# Surrogate-model predictions for possibly hypothetical materials (not simulated directly)

We ran ML-HSE06 on tetragonal Cd2GeSe4 in I-42m, no. 121 and found that its estimated least direct gap is 2.22 eV.
When CsKU3RuO12 in R-3m is calculated with ML-r2SCAN+U, the estimated least direct gap is 0.79 eV.